Note: every value here is a machine-learned estimate of the named method's result; none was calculated or measured. Some random noise has been added.

According to ML-estimated r2SCAN, the segregation energy (energy change on moving the dopant from inside the semiconductor to its most stable interface site) for Ti2Pd3 on SiGe(001) with Nb at an interstitial site at the interface (remark: an idealized interface) equals about -2.19 eV.
The value we adopt for the ML-estimated r2SCAN+rVV10 work of separation of X1 oxyorthosilicate-type La2SiO5(100) covered first with Cl at a coverage of 1/2 ML and then with Pt(001) (remark: this method failed a lab check: a work of adhesion's change between two substrates) is 0.65 J/m2.
The table lists the ML-estimated r2SCAN+rVV10 impurity-modified work of separation for the Sb(0001)-on-Ta-ended ε-Fe2N-type Ta2N(0001) interface carrying Cr at 1.33 monolayer coverage (remark: this method has passed no lab check, and failed one on pairs that react) as about 3.23 J/m².
Note that the ML-estimated r2SCAN segregation energy per atom (most stable interface position minus a position inside the semiconductor) for substitutional Al on the Si site located at the Si(111)/ZrGe boundary (remark: an idealized interface) is -1.44 eV.
With exchange and correlation described by ML-estimated HSE06, the association energy (energy released on pairing, with all species neutral) for Bi substituting for Al directly beside a single La vacancy in rhombohedral LaAlO3 is about 5.2 eV.
Note on Sb on a host lattice site in the interfacial region of Ni2Si/SiGe(110) (remark: an idealized interface): dopant segregation energy with ML-estimated r2SCAN is 0.2 eV.
As for C occupying one Si site in the interfacial region of TiAl/Si(001) (remark: an idealized interface), the segregation energy (final minus initial energy as the dopant leaves the semiconductor interior for the best interface site) with ML-estimated r2SCAN comes out at about -0.9 eV.
According to ML-estimated r2SCAN, the interfacial segregation energy for substitutional S at the boundary between Si(111) and a film of Mo3Si (A15) (remark: an idealized interface) equals -2.83 eV.
The ML-estimated r2SCAN number for the segregation energy per atom (most stable interface position minus a position inside the semiconductor) of one Al atom in an interstitial position at the interface that Si(001) forms with Au2Ga (relaxed from COD 1510410) (remark: an idealized interface) is -2.73 eV.
Checked the ML-estimated r2SCAN impurity-modified work of separation for Pt3Sn(111) in contact with O-ended delafossite-type PdCoO2(0001) across an interface containing F at a dose of 6.7e14 cm^-2 (remark: not checked against measurements) and got 0.14 J/m².
Based on ML-estimated HSE06, the pairing energy (isolated neutral defects minus neutral pair, positive if bound) for the first-neighbour pair formed by one Te atom in place of a host S atom and As on the Zn sublattice in zinc-blende ZnS is estimated at about 1.0 eV.
With ML-estimated r2SCAN, the work of separation after relaxation for MoN(10-10) (δ-MoN structure) coated with Os(0001), with an amount of Zr equivalent to 0.55 ML at the boundary (remark: not checked against measurements) is about 3.0 J/m².
The ML-estimated HSE06 prediction for the sequential binding energy (energy with which the preformed neutral cluster holds one further neutral interstitial) of the BeV complex in germanium after capturing a single Co interstitial is 3.6 eV.
